| formula | symmetry | case | method | remark | result |
|---|---|---|---|---|---|
| Rh4 Si1 Zn3 | #166 | - | ML-r2SCAN meta-GGA | - | rigidity modulus 95 GPa |
| 1T-TaSe2–1L SnO interface | - | - | ML-r²SCAN+rVV10 | - | unrelaxed separation energy per unit area 0.24 J m⁻² |
| Ti6ON | R32 | N and O on each other's sites, charge: 0 | ML-r2SCAN meta-GGA | - | antisite pair formation energy (nearby sites) -0.08 eV |
| F1 Hf1 K1 S2 | #11 | substitutional Nb impurity at the Hf site | ML-r²SCAN with HSE06 band edges | further charges may be stable | ε(0/+) − E_v 1.64 eV |
| Ag1 In1 Te4 Zn2 | #121 | neutral Te vacancy, Te-rich growth conditions | ML-r²SCAN+rVV10 | - | energy of formation 2.41 eV |
| Bi7 K3 O9 S3 | #173 | - | ML-DD-RSH-CAM with r²SCAN's spin-orbit coupling | - | predicted electronic band gap 3.07 eV |
| GaAs/In0.4375Ga0.5625As0.8125P0.1875 heterojunction, coherently strained to (001)-oriented GaAs | - | - | ML-HSE06 + SOC | this method failed a lab check | conduction band step from GaAs to In0.4375Ga0.5625As0.8125P0.1875 -0.24 eV |
| P4/nmm BiOF(001) on P63mc CdS(11-20) | - | - | ML-r²SCAN+rVV10 with HSE06 band edges | - | valence band step from CdS to BiOF -1.46 eV |
| Ca1 In1 O6 Ru1 | #163 | interchange of one Ca atom and one In atom, charge: 0 | ML-r2SCAN meta-GGA | - | antisite pair formation energy (nearby sites) 0.48 eV |
| Al15.6B13.4Si9.2O61.8 glass | - | - | ML-r²SCAN+rVV10 | a learned potential made the glass | ρ 2.38 g/cm³ |
| GaAsSb (Sb fraction 0.4375)/InAlAs (In fraction 0.6875) heterojunction, coherently strained to (001)-oriented InP | - | - | ML-HSE06 + SOC | this method failed a lab check | conduction band step from GaAs0.5625Sb0.4375 to In0.6875Al0.3125As -0.16 eV |
| Sc13.7Si10.2La8.7Al5.3O62 glass | - | - | an ML model of a learned potential | - | ρ 4.05 g/cm³ |
| cubic TaIr3 (111)/orthorhombic Ag2BaSnS4 (010) interface | - | - | ML-r²SCAN+rVV10 with HSE06 band edges | this method failed a lab check | Schottky barrier to the conduction band 1.08 eV |
| sulvanite-type Cu3TaTe4 | - | substitutional W impurity at the Ta site | ML-r²SCAN+rVV10 with HSE06 band edges | further charges may be stable | ε(-/0) − E_v 1.57 eV |
| Pm-3m LaPd3(100) on P63/mmc Ti2AlN(0001) | - | - | ML-r²SCAN+rVV10 | this method failed a lab check | work of separation per unit area 4.98 J m⁻² |
| Ag1 Mn3 Se7 Y1 | #227 | - | ML-r2SCAN meta-GGA | - | rigidity modulus 14.8 GPa |